Properties predicted by machine learning for materials that may not exist:

crystal  space group  theory  electron-phonon resistivity at 300 K [uOhm cm]
Er6C3Se2  P-3m1  ML-DFT (r2SCAN)  76